# Estimates from a network trained on simulations for real and hypothetical materials (not simulated directly)

ML-r2SCAN+rVV10 predicts that BaAg$_2$SiTe$_3$S [P1, triclinic] has an estimated dE_g/d ln V of 2.88 eV.
ML-r²SCAN gives CsCd(NO$_3$)Cl$_2$ [P6$_3$/mmc, hexagonal] an estimated dE_g/d ln V of -0.19 eV.
ML-r²SCAN predicts that YScO$_3$ [R-3c, rhombohedral] has an estimated dE_g/d ln V of -1.49 eV.
ML-r²SCAN predicts that SrCu$_2$Ge$_2$O$_7$ [Pnma, orthorhombic] has an estimated dE_g/d ln V of -0.20 eV.
ML-r2SCAN+rVV10 gives CaAl$_2$Te$_4$ [I422, tetragonal] an estimated dE_g/d ln V of 1.30 eV.
ML-r2SCAN+rVV10 predicts that C$_{14}$H$_8$NiN$_8$ [Cc, monoclinic] has an estimated dE_g/d ln V of 1.11 eV.
ML-r²SCAN predicts that Sb$_2$PdO$_4$ [P4/ncc, tetragonal] has an estimated dE_g/d ln V of 1.73 eV.
ML-r²SCAN gives Be3Cu2O4Cl2 [P-1] an estimated dE_g/d ln V of -0.25 eV.
ML-r2SCAN+rVV10 predicts that GeCr2O8 [C2/m] has an estimated dE_g/d ln V of 0.72 eV.
ML-r2SCAN+rVV10 predicts that C$_{18}$H$_{36}$B$_2$O$_{18}$S$_6$ [P-1, triclinic] has an estimated dE_g/d ln V of 0.82 eV.
ML-r²SCAN predicts that BaZnSnSe$_4$ [P3, trigonal] has an estimated dE_g/d ln V of -0.53 eV.
ML-r²SCAN predicts that Na3MoO3F3 [R3] has an estimated dE_g/d ln V of -0.99 eV.
ML-r²SCAN gives ordered Sr$_{0.5}$Ca$_{0.5}$CrO$_4$ [P-3m1, trigonal] an estimated dE_g/d ln V of -0.36 eV.
ML-r²SCAN predicts that NaGaGeO$_4$ [I-4, tetragonal] has an estimated dE_g/d ln V of -2.27 eV.
ML-r²SCAN predicts that NaZnF6 [P-31c] has an estimated dE_g/d ln V of 0.55 eV.
ML-r2SCAN+rVV10 predicts that Li$_7$TaO$_6$ [P-1, triclinic] has an estimated dE_g/d ln V of -1.46 eV.
ML-r²SCAN gives Li$_3$BS$_3$ [P2$_1$/m, monoclinic] an estimated dE_g/d ln V of 1.68 eV.
ML-r²SCAN gives C$_3$H$_6$K$_2$N$_{10}$O$_4$ [P-1, triclinic] an estimated dE_g/d ln V of 1.15 eV.
ML-r2SCAN+rVV10 gives AlSb$_3$Se$_6$ [P2$_1$/m, monoclinic] an estimated dE_g/d ln V of 0.45 eV.
ML-r²SCAN predicts that Sn$_4$O(PO$_4$)$_2$ [P2$_1$/c, monoclinic] has an estimated dE_g/d ln V of 2.70 eV.
ML-r²SCAN predicts that CaHgB2O5 [P321] has an estimated dE_g/d ln V of -1.41 eV.
ML-r²SCAN gives K$_3$Fe(CAs)$_6$ [P2$_1$/c, monoclinic] an estimated dE_g/d ln V of 0.63 eV.
ML-r²SCAN predicts that Ca$_2$ZrO$_4$ [P4$_2$/ncm, tetragonal] has an estimated dE_g/d ln V of -1.02 eV.
ML-r²SCAN gives HgTeO$_3$ [P2, monoclinic] an estimated dE_g/d ln V of 1.78 eV.
ML-r²SCAN predicts that NiMgSe2 [P3m1] has an estimated dE_g/d ln V of 1.27 eV.
ML-r2SCAN+rVV10 predicts that CdAu$_2$GeSe$_4$ [Cm, monoclinic] has an estimated dE_g/d ln V of 1.83 eV.
ML-r2SCAN+rVV10 predicts that ordered Mg$_{0.75}$Cd$_{0.25}$S [Pmn2$_1$, orthorhombic] has an estimated dE_g/d ln V of -4.03 eV.
ML-r²SCAN predicts that Na$_2$Se$_2$ [P4$_2$/mnm, tetragonal] has an estimated dE_g/d ln V of -0.17 eV.
ML-r2SCAN+U predicts that ordered W$_{0.125}$Mo$_{0.875}$O$_3$ [R3, rhombohedral] has an estimated dE_g/d ln V of -0.30 eV.
ML-r²SCAN gives K5BrCl4 [R-3m] an estimated dE_g/d ln V of -3.05 eV.